None of the values below was calculated or measured; each is a machine-learned estimate of what the named method would yield. Some random noise has been added.

The bulk-to-interface transfer energy (dopant energy at the best interface site minus that in the semiconductor) that ML-predicted r2SCAN assigns to the C_i defect in the interfacial region of Cd (hcp)/Si (111) (remark: an idealized interface) is -0.84 eV.
The ML-predicted r2SCAN+rVV10 data give the relaxed adhesion energy (work per area to split the interface, minimized over which surface keeps the impurity) for the Ru (0001)/corundum-structured In2O3 (0001) stack with nitrogen at 6.4 atoms per nm² between the layers (remark: this method failed a lab check: a work of adhesion's change between two substrates) as 0.98 J/m^2.
Next is a nearest-neighbor Au_i–Pt_i pair in beta-Ga2O3, where ML-predicted HSE06 puts the binding energy (positive if they attract) (between neutral defects) at 2.5 eV.
Modelling interstitial Ag next to interstitial Fe in diamond cubic Si (Fd-3m) with ML-predicted HSE06, one finds that the Eb (neutral pair from neutral constituents, positive means attraction) is 0.4 eV.
Density functional theory with ML-predicted r2SCAN puts the minimum segregation energy (interface minus semiconductor interior, at the most favourable site) for the Al_Si substitutional defect at the WB (relaxed from COD 9008954)/Si (001) interface (remark: an idealized interface) at -1.26 eV.
At the ML-predicted HSE06 level, the binding energy (positive if they attract) (between neutral defects) for vanadium at an interstitial site neighboring S on the O site in monoclinic HfO2 is about 0.1 eV.
For a substitutional Mn impurity complexed with a substitutional Be impurity in diamond-cubic Ge (Fd-3m), the binding energy (neutral pair from neutral constituents, energy cost of separating the pair) at the ML-predicted HSE06 level of theory is about 0.3 eV.
At the ML-predicted r2SCAN level, the film-substrate work of separation (including relaxation, with the impurity remaining on the surface where it is more stable) for CuAu (101) in contact with V2C (110) across an interface containing 8.9e14 atoms/cm² of nitrogen (remark: not checked against measurements) is about 1.24 J/m^2.
Within the ML-predicted r2SCAN approximation, the interface segregation energy (lowest-energy interface site minus semiconductor bulk site) for the tin-on-Si substitution at the interface between ScGe (CrB type) and SiGe (001) (remark: an idealized interface) takes the value about 0.3 eV.
The value we adopt for the ML-predicted HSE06 E_bind (positive means attraction) for neutral pair from neutral constituents of a vanadium interstitial defect neighboring Se at the Si position in zincblende Si0.5Ge0.5 (atomically ordered alloy) is about 0.7 eV.
ML-predicted r2SCAN+rVV10 puts the relaxed work of separation for the In (101)/B-terminated TaB2 (0001) junction incorporating chlorine at an areal density of 4.0 nm^-2 (remark: this method has passed no lab check, and failed one on pairs that react) at about 1.37 J/m^2.
Based on ML-predicted HSE06, the sequential binding energy (energy with which the preformed neutral cluster holds one further neutral interstitial) for a cluster of one Te substituted next to a vacancy in diamond-cubic germanium (Fd3̄m, #227) after capturing an extra fluorine atom between lattice sites is estimated at 1.5 eV.
Method: ML-predicted r2SCAN+rVV10; property: work of separation (relaxed, with the impurity staying on whichever surface gives the lower energy); structure: Nb (110) on La2O3 (0001) with 0.25 ML of hydrogen where the two meet (remark: this method failed a lab check: a work of adhesion's change between two substrates); value: 1.5 J/m^2.
ML-predicted HSE06 binding energy (positive if they attract) (between neutral defects) for Li$_{Ge}$–O$_{i}$ in diamond-cubic germanium (Fd-3m, #227): 1.3 eV.
Note on an interstitial niobium atom at the interface between In (body-centred tetragonal) and Ge (110) (remark: an idealized interface): segregation energy (energy change on moving the dopant from inside the semiconductor to its most stable interface site) with ML-predicted r2SCAN is -2.4 eV.
Estimated interface segregation energy (lowest-energy interface site minus semiconductor bulk site) for the Pd_i defect at the Bi/Si (111) interface (remark: an idealized interface) (ML-predicted r2SCAN): -1.0 eV.
